Estimated by a model fitted to DFT

* Pd (100)/Zr9S2 (001) interface: ML-predicted r2SCAN+rVV10 work of separation 5.03 J m⁻²
* TaSb2 (20-1)/Ta (100) interface: ML-predicted r2SCAN+rVV10 work of separation 2.79 J m⁻²
* I4/mcm Nb5Si3(100) on I4/mmm Hf3Te2(001): ML-predicted r2SCAN+rVV10 work of separation 1.54 J m⁻²
* NbSb2 (001)/InF3 (10-14) interface: ML-predicted r2SCAN+rVV10 (remark: this method failed a lab check: work of separation) work of separation 2.09 J m⁻²
* NbTe2 (10-1)/LaMg3 (100) interface: ML-predicted r2SCAN+rVV10 work of separation 1.4 J m⁻²
* TiAl3 (001)/ZrTe5 (010) interface: ML-predicted r2SCAN+rVV10 work of separation 1.22 J m⁻²
* ZnCl2 (110)/MgMoN2 (0001) interface: ML-predicted r2SCAN+rVV10 work of separation 1.39 J m⁻²
* Ru (10-11)/Ta4AlC3 (0001) interface: ML-predicted r2SCAN+rVV10 work of separation 5.8 J m⁻²
* tetragonal YSi2 (001)/TiRe (111) interface: ML-predicted r2SCAN+rVV10 work of separation 5.43 J m⁻²
* Mg3NF3 (100)/InSe (0001) [P63/mmc] interface: ML-predicted r2SCAN+rVV10 work of separation 0.29 J m⁻²
* SrCuAs (10-10)/GaS (0001) interface: ML-predicted r2SCAN+rVV10 work of separation 0.43 J m⁻²
* Ta3B2 (100)/Hf2Ge (101) interface: ML-predicted r2SCAN+rVV10 work of separation 4.21 J m⁻²
* BaAg2 (112)/Ru (10-10) interface: ML-predicted r2SCAN+rVV10 work of separation 2.72 J m⁻²
* CuAu3 (110)/AlInP2 (112) [zincblende (110)] interface: ML-predicted r2SCAN+rVV10 (remark: this method failed a lab check: work of separation) work of separation 1.9 J m⁻²
* P42/mnm RuO2(101) on Cmc21 Al4CO4(110): ML-predicted r2SCAN+rVV10 (remark: this method failed a lab check: work of separation) work of separation 1.17 J m⁻²
* NbIr3 (100)/Li3NbO4 (100) interface: ML-predicted r2SCAN+rVV10 (remark: this method failed a lab check: work of separation) work of separation 1.57 J m⁻²
* MoSi2 (001)/MnPt (110) interface: ML-predicted r2SCAN+rVV10 work of separation 3.45 J m⁻²
* TbHg (111)/Li3Sb (111) interface: ML-predicted r2SCAN+rVV10 (remark: this method failed a lab check: work of separation) work of separation 1.33 J m⁻²
* Fm-3m YB12(111) on Fm-3m Na2Te(111): ML-predicted r2SCAN+rVV10 (remark: this method failed a lab check: work of separation) work of separation 0.49 J m⁻²
* V (100)/LiTaO3 (11-20) interface: ML-predicted r2SCAN+rVV10 (remark: this method failed a lab check: work of separation) work of separation 2.49 J m⁻²
* CoGa (110)/NiAl (111) interface: ML-predicted r2SCAN+rVV10 work of separation 3.22 J m⁻²
* Fm-3m Rb2O(110) on Pm-3m Ca3PN(110): ML-predicted r2SCAN+rVV10 work of separation 1.08 J m⁻²
* I-42d CuBS2(101) on Cmc21 Si2N2O(110): ML-predicted r2SCAN+rVV10 work of separation 1.13 J m⁻²
* TaO2 (100)/Li2PdO2 (011) interface: ML-predicted r2SCAN+rVV10 (remark: this method failed a lab check: work of separation) work of separation 2.49 J m⁻²
* Fm-3m TiC(100) on Fd-3m LaRu2(100): ML-predicted r2SCAN+rVV10 work of separation 2.73 J m⁻²
* Ta (110)/RuO2 (100) interface: ML-predicted r2SCAN+rVV10 work of separation 5.36 J m⁻²
* Fm-3m Cu(110) on P21/c TaON(100): ML-predicted r2SCAN+rVV10 (remark: this method failed a lab check: work of separation) work of separation 1.29 J m⁻²
* CrN (100)/KH (110) interface: ML-predicted r2SCAN+rVV10 work of separation 0.75 J m⁻²
* KF (100)/FeS2 (100) interface: ML-predicted r2SCAN+rVV10 work of separation 0.35 J m⁻²
* RuSe2 (100)/PtAs2 (100) interface: ML-predicted r2SCAN+rVV10 work of separation 2 J m⁻²
* Mg (0001) on an O-terminated PtCoO2 (01−11) (delafossite structure) substrate: ML-predicted r2SCAN+rVV10 (remark: this method has passed no lab check, and failed one on pairs that react) work of separation 3.18 J m⁻²
* YPt2 (100)/Zr5Si3 (10-10) interface: ML-predicted r2SCAN+rVV10 work of separation 3.41 J m⁻²